According to ML-r²SCAN+rVV10, Ba3La2YTe6 (C2/m) has an estimated band gap of 0.00 eV.
According to ML-r²SCAN+rVV10, KAlSiOxNy glass (K:Al:Si = 44:30:26, O:N = 53:47) (remark: a learned potential made the glass) has a Young's modulus of 72 GPa.
According to ML-r²SCAN, a dilute Sc solute in Cu (Fm-3m) has an enthalpy of dissolution of the solute from its elemental form of 0.03 eV.
According to ML-r²SCAN, glassy W0.45Hf0.33Ni0.22 (remark: a learned potential made the glass; the modulus is about 15% above a fully relaxed glass's) has a Young's modulus of 140 GPa.
At the ML-r²SCAN level, glassy Fe0.78Y0.16C0.06 (ρ = 2.234 g/cm³) (remark: a learned potential made the glass) shows an ε_s of 13.8.
At the ML-r²SCAN level, Al6PtY2Si4 (No. 166) shows a compression modulus of 95 GPa.
According to ML-r²SCAN+U, TiCoY2O6 (No. 4) has an electron band mass of 8.8 m_e.
At the ML-HSE06 level, Sn vacancy in Ag3Sn2Ge3Sb6 (I-43m) (remark: further charges may be stable) shows an acceptor level (0/-) above E_v of 0.03 eV.
At the ML-r²SCAN level, La2DyAlPd5 (Cmmm) shows a compression modulus of 94 GPa.
At the ML-r²SCAN level, a neutral Pd vacancy in SmPd4Al2 (I4/mmm) (Pd-rich) shows a ΔE_f of 1.70 eV.
According to an ML model of a dielectric-dependent hybrid+SOC, SrHf0.75Ge0.25O3/NaTa0.25Sb0.75O3 on Ba0.5Ca0.5HfO3(001) (remark: this method failed a lab check) has a conduction band step from SrHf0.75Ge0.25O3 to NaTa0.25Sb0.75O3 of -3.16 eV.
At the ML-r²SCAN level, Ti3ZrN4 (C2/m) shows a shear modulus μ of 184 GPa.
At the ML-r²SCAN+rVV10 level, Pt(001)/YAlO3(010) (orthorhombic perovskite type) (remark: this method failed a lab check) shows an ideal work of separation of 2.03 J m⁻².
According to ML-HSE06, C12H24Cl4MgN6O8S2 (No. 2) has an estimated band gap of 4.42 eV.
According to ML-r²SCAN with HSE06 band edges, Al_{Zr} in cubic ZrOS (at the allowed chemical potentials that minimize its formation energy) (remark: further charges may be stable) has a ΔH_f (E_F = E_VBM + E_g/2) of 1.99 eV.
According to ML-r²SCAN+rVV10, Pm-3m LaMg(100) on P63/mmc Nb2AlC(0001) (remark: this method failed a lab check) has an ideal work of separation of 2.63 J m⁻².
According to ML-r²SCAN, Zr3Re2OsSi2Co (No. 38) has a compression modulus of 226 GPa.
At the ML-r²SCAN level, Ge3Pt (No. 115) shows a direction-averaged coefficient of linear thermal expansion (CLTE) at 300 K of 8.0 10⁻⁶/K.
At the ML-RPBE level, the (20-21) surface of RuWN2 (P63/mmc) shows an adsorption energy of atomic hydrogen at the GGA-RPBE level of -0.81 eV.
According to ML-r²SCAN+rVV10, U2PBr11Cl2 (No. 12) (remark: without LO-TO splitting) has a highest-frequency Γ mode without LO–TO splitting of 372 cm⁻¹.
At the ML-r²SCAN+U level, Hg2CoO5Sr (No. 55) shows an electron band mass of 1.13 m_e.
At the ML-r²SCAN+rVV10 level, Sb0.36Se0.53S0.11 glass (remark: a learned potential made the glass) shows a density (d) of 5.00 g/cm^3.
At the ML-r²SCANh level, Zn8Mg16TeSe15S8 (No. 1) shows an estimated band gap of 3.45 eV.
According to ML-r²SCAN+rVV10, Bi2Co6La4P3 (No. 122) has a compression modulus of 95 GPa.
At the ML-r²SCAN with HSE06's shift level, Ge0.13Te0.52Se0.35 glass (remark: a learned potential made the glass; this method failed a lab check) shows an estimated Tauc band gap of 0.83 eV.
According to ML-HSE06, Cr_{Sn} in Sn2TiO4 (No. 135) (remark: further charges may be stable) has an acceptor level (0/-) above E_v of 1.39 eV.
According to ML-r²SCAN with HSE06 band edges, MgPd on 6H-SiC(000-1) (remark: this method failed a lab check) has an n-type barrier height of 1.44 eV.
According to ML-LDA, Be8Pd15V (No. 8) has a shear modulus μ of 71 GPa.
According to ML-r²SCAN, a film of crystalline LuRe on HfO2, interfacial oxygen 2 nm⁻² (remark: a learned potential made the glass) has a work of adhesion W_ad for rigid separation of 4.30 J m⁻².
At the ML-HSE06+D3 level, Sr9Si4Sn8 (No. 47) shows a static dielectric constant κ of 18.7.
At the ML-r²SCAN level, SrGeW2O8 (No. 166) shows a compression modulus of 55 GPa.
According to ML-HSE06, Te3SO8 (No. 2) has an ion-clamped dielectric constant of 4.02.